Machine-learning estimates, not calculations

crystal; symmetry; case; functional; remark; result
wurtzite GaN; -; interstitial F next to the Ni interstitial; estimated HSE06; -; charge-conserving binding energy for F_i(-1) + Ni_i(+2) → F_i–Ni_i(+1) 1.38 eV
HfSiO4; I41/amd; complex of C at an O site and Cu in place of one Hf atom; estimated HSE06; shallow levels aren't counted; transition level for 0/-1 relative to the VBM 3.44 eV